ML-r²SCAN predicts that Hf4InSnN2 (P-6m2) has a plasma frequency of 4.60 eV.
ML-r2SCAN+rVV10 predicts that K$_8$P$_2$Pb$_2$SeS$_2$ (P$\bar{1}$, #2) has a hole mass of 4.4 m_e.
an ML model of a dielectric-dependent hybrid + SOC gives KTaO$_3$/KTa$_{0.5}$Sb$_{0.5}$O$_3$ on PbTiO$_3$(001) (remark: this method failed a lab check) a hole barrier from the first layer into the second of 0.34 eV.
ML-r2SCAN+rVV10 predicts that Ba$_5$Ta$_4$Ga$_4$Bi$_4$O$_{17}$ (P$\bar{1}$, #2) has a bulk modulus of 80 GPa.
an ML model of the study of a defect (r2SCAN, against HSE06's band edges) predicts that a La$_{In}$ center in InAl$_3$As$_4$ (P$\bar{4}$3m, #215) (remark: further charges may be stable) has a defect's formation energy in mid-gap, under the growth that favours it of 2.52 eV.
ML-r2SCAN+rVV10 predicts that Y$_6$SbP$_2$Te$_3$ (C2/m, #12) has a plasma frequency of 3.11 eV.
ML-r2SCAN+U predicts that MgCoV$_2$O$_7$ (P$\bar{1}$, #2) has a hole mass of 10.2 m_e.
ML-r²SCAN gives Y$_5$HfTiInN$_5$ (P1, #1) a formation energy of -1.58 eV/atom.
ML-r²SCAN predicts that Ni$_{0.56}$Ta$_{0.24}$Ti$_{0.2}$ metallic glass (remark: a learned potential made the glass) has a density of 10.55 g/cm³.
ML-r2SCAN+rVV10 with HSE06 band edges predicts that Fd-3m Si(100) on R-3m RbPrSe2(10-11) (remark: 4f levels left out) has a valence offset (film less substrate) of 1.28 eV.
ML-r2SCAN+rVV10 and PBEsol+U predicts that TiSiSe$_3$ (R$\bar{3}$, #148) has an electronic permittivity of 10.9.
ML-r2SCAN, from the Fermi surface predicts that HfVTi (Imma, #74) has a mean plasma frequency of 2.63 eV.